Surrogate-model predictions

zinc-blende GaSb, complex of Ge occupying one Ga site and the Sr-on-Ga substitution at nearest-neighbour separation by ML-predicted HSE06 -> binding energy for all-neutral constituents 1.03 eV
Ga2O3 in C2/m, Ni migration by the vacancy mechanism, β-phase, on Ga's site, paired with a vacancy of Ga, charge -4 by ML-estimated r2SCAN -> migration barrier 1.93 eV
bulk 2H-MoS2, substitutional Ta on the Mo sublattice paired with substitutional Ta on the Mo sublattice by ML-HSE06 -> binding energy (Fermi level at mid-gap) -0.54 eV
anatase TiO2 in I41/amd, nearest-neighbor pair of interstitial copper and a V_O vacancy by ML-HSE06 -> binding energy for v_O(+2) + Cu_i(+1) + 2 e⁻ → v_O–Cu_i(+1) 0.18 eV
GeO2 in P42/mnm, O-site Br with an adjacent O vacancy with charge +1, rutile by ML-predicted r2SCAN -> rate-limiting migration barrier 3.55 eV
wurtzite GaN, vacancy left by a missing N atom with the Be_i defect as its nearest neighbour by surrogate HSE06 -> equilibrium binding energy at the valence band's top -1.34 eV
diamond cubic Si in Fd-3m, one Si atom in an interstitial position immediately neighbouring Pd occupying one Si site by ML-estimated HSE06 -> energy released by the reaction Pd_Si(-1) + Si_i(0) → Pd_Si–Si_i(-1) 2.36 eV
bixbyite In2O3, complex of the Cl_O substitutional defect and the Al_In substitutional defect at nearest-neighbour separation by ML-HSE06 -> binding energy when E_F lies at the host's own trapped hole's level 0.08 eV
SiGe, ordered as zinc blende (the real alloy is random), As_Si-Lu_Si complex by ML-predicted HSE06 -> neutral binding energy 1.25 eV
α-quartz SiO2, N on interstitial sites in the +3 charge state by ML-predicted r2SCAN -> activation energy for migration 1.35 eV
zinc-blende ZnSe, nearest-neighbour pair of Ni at an interstitial site and an extra Cu atom between lattice sites by ML-predicted HSE06 -> binding energy of the -1 complex 0.35 eV
rhombohedral LaAlO3 in R-3c, N-on-O substitution next to a single Si atom replacing La by ML-estimated HSE06 -> binding energy (positive if they attract) (N_O(0) + Si_La(+1) → N_O–Si_La(+1)) 0.62 eV
corundum (Al2O3), interstitial Cu next to interstitial O by surrogate HSE06 (remark: shallow levels aren't counted) -> ε(+2/+1) referenced to the valence band edge 2.56 eV
AlAs, interstitial C atom carrying total charge -1, zinc-blende by surrogate r2SCAN -> migration energy 1.01 eV
HfZrO4 in Pc, Sb-on-Zr substitution and the Re_Hf substitutional defect side by side, an ordered alloy by estimated HSE06 -> binding energy of the -5 complex -0.27 eV
4H-SiC, Cl_Si-V_Si pair by ML-predicted HSE06 -> binding energy (positive if they attract) (between neutral defects) 3.28 eV
zircon, ZrSiO4, Ge on Si's site next to interstitial H by ML-HSE06 -> complex binding energy for total charge +1 0.17 eV
monoclinic ZrO2 in P21/c, interstitial hydrogen next to a N_i interstitial by ML-HSE06 -> binding energy with the Fermi level at the host's own trapped hole's level -0.13 eV
CaF2 in Fm-3m, S hopping via vacancies, fluorite-type, on F's site, paired with a vacancy of F, charge 0 by estimated r2SCAN -> hopping barrier for long-range diffusion 1.85 eV
romarchite (SnO), 1NN complex of Hf at a site normally held by Sn with an interstitial Cl atom by surrogate HSE06 -> binding energy (positive if they attract) (between neutral defects) 0.44 eV
zinc-blende GaP in F-43m, Zn on the Ga sublattice next to Sc substituting for Ga by ML-predicted HSE06 -> binding energy (attraction positive) for Sc_Ga(0) + Zn_Ga(-1) → Sc_Ga–Zn_Ga(-1) 0.02 eV
NiSi2 in Fm-3m, vacancy-mediated Sb diffusion, fluorite-type, on Si's site, paired with a vacancy of Si by ML-estimated r2SCAN -> migration barrier 1.7 eV
cubic BAs in F-43m, Ge_B-N_i complex by ML-predicted HSE06 -> energy lowering upon pairing, Ge_B(+1) + N_i(0) → Ge_B–N_i(+1) 0.02 eV
rock-salt MgO, Li on Mg's site next to N on O's site by ML-estimated HSE06 -> neutral binding energy 1.56 eV
ferroelectric orthorhombic HfO2, Ag on Hf's site next to Be on Hf's site by ML-predicted HSE06 (remark: shallow levels aren't counted) -> 0/-1 level relative to the VBM 0.98 eV
zinc-blende GaAs, 1NN complex of the Ga_As substitutional defect with Ca substituting for Ga by estimated HSE06 -> binding energy (attraction positive) for Ca_Ga(-1) + Ga_As(0) → Ca_Ga–Ga_As(-1) 0.37 eV
zinc-blende ZnTe, W in interstitial configuration [+1] by estimated r2SCAN -> migration barrier 1.05 eV
CuAu-I ordered InGaAs2, Fe at an In site paired with Nb in place of one Ga atom, an ordered alloy by surrogate HSE06 -> binding energy when E_F lies at the valence band's top 0.24 eV
ZnO, Ni interstitial in charge state 0, wurtzite by surrogate HSE06 -> migration barrier 0.75 eV
wurtzite AlN, extra, interstitial Li atom beside Ti substituting for Al by surrogate HSE06 -> binding energy associated with Ti_Al(-1) + Li_i(+1) → Ti_Al–Li_i(0) 1.18 eV
Sc2O3, Se_O–V_O pair in the +2 charge state, bixbyite by estimated r2SCAN -> migration energy 2.5 eV
Si2N2O in Cmc21, Ge(i) [-2], orthorhombic by surrogate r2SCAN -> migration barrier 0.98 eV